Calculated results with some random noise added

Calculations on the complex formed by a calcium-for-gallium substitution and an arsenic-for-nitrogen substitution in hexagonal gallium(III) nitride with approximate DFT-HSE06 (remark: As_N–Ca_Ga can rearrange into a lower defect) yield a (3+/2+) triple donor level above the valence band of 0.34 eV. Calculations on a nitrogen-for-oxygen substitution in B4 zinc(II) oxide with approximate DFT-HSE06 (remark: the host may rearrange around N_O(+3)) yield a (3+/0) transition level above the valence band of 0.36 eV. Calculations on the complex formed by an interstitial hydrogen atom and an interstitial hydrogen atom in ordered Hf0.5Zr0.5O2 [Pc] (atomically ordered alloy) with approximate DFT-HSE06 yield a (2+/0) transition level above the valence band of 3.85 eV. With approximate DFT-HSE06, we obtain for a vacancy of La next to a vacancy of O in rhombohedral LaAlO3 [R-3c] a (−/2−) double acceptor level above the valence band of 4.49 eV.